A fitted model's guesses for possibly hypothetical materials (not first-principles results):

A neutral lanthanum-site vacancy (VLa) in SiLa3 (space group Pm-3m, cubic) (La-rich) was studied in ML-r²SCAN, where its unrelaxed formation energy equals 1.15 eV.

Within ML-r²SCAN, a neutral titanium-site vacancy (VTi) in Fe2TiSi (space group R3, rhombohedral) (Ti-rich) is found to have a unrelaxed formation energy of 3.74 eV.

A neutral gallium-site vacancy (VGa) in Ga3Sn (space group I-4, tetragonal) (Ga-rich) was studied in ML-r²SCAN, where its unrelaxed formation energy equals 0.78 eV.

A neutral silver-site vacancy (VAg) in Ag16Mg7TeO32 (space group I-4, tetragonal) (Ag-rich) was studied in ML-r²SCAN, where its unrelaxed formation energy equals 3.15 eV.

Within ML-r²SCAN+rVV10, a neutral selenium-site vacancy (VSe) in ordered Sb2Se2.625S0.375 (space group P-1, triclinic) (Se-rich) is found to have a unrelaxed formation energy of 2.17 eV.

Within ML-r²SCAN, a neutral Rh vacancy in URh4Al8 (space group I4/mmm) (Rh-rich) is found to have a unrelaxed formation energy of 3.30 eV.

A neutral arsenic-site vacancy (VAs) in MnGaAl2As4 (space group Cm, monoclinic) (As-rich) was studied in ML-r²SCAN, where its unrelaxed formation energy equals 2.84 eV.

A neutral indium-site vacancy (VIn) in CaPtIn (space group Pnma, orthorhombic) (In-rich) was studied in ML-r²SCAN, where its unrelaxed formation energy equals 2.30 eV.

Within ML-r²SCAN+U, a neutral La vacancy in LaTiO3 (space group Pnma) (La-rich) is found to have a unrelaxed formation energy of 6.4 eV.

A neutral Rb vacancy in FrRbSe (space group P4/nmm) (Rb-rich) was studied in ML-r²SCAN, where its unrelaxed formation energy equals 2.84 eV.

Within ML-r²SCAN, a neutral antimony-site vacancy (VSb) in SbBiO4 (space group P2_1/c, monoclinic) (Sb-rich) is found to have a unrelaxed formation energy of 14.4 eV.

Within ML-r²SCAN, a neutral cobalt-site vacancy (VCo) in Ti8Co5 (space group R-3m, rhombohedral) (Co-rich) is found to have a unrelaxed formation energy of 1.96 eV.

A neutral yttrium-site vacancy (VY) in Y6Pt2Ag (space group Immm, orthorhombic) (Y-rich) was studied in ML-r²SCAN, where its unrelaxed formation energy equals 2.25 eV.

A neutral titanium-site vacancy (VTi) in YSi2Ti (space group Pbam, orthorhombic) (Ti-rich) was studied in ML-r²SCAN, where its unrelaxed formation energy equals 3.20 eV.

A neutral oxygen-site vacancy (VO) in scheelite-type NdAsO4 (O-rich) was studied in ML-r²SCAN, where its unrelaxed formation energy equals 3.79 eV.

A neutral selenium-site vacancy (VSe) in WSeS (space group P-6, hexagonal) (Se-rich) was studied in ML-r²SCAN, where its unrelaxed formation energy equals 3.15 eV.